NbSe2Cl2 [P-1]; ML-DFT-HSE06; high-frequency relative permittivity 5.5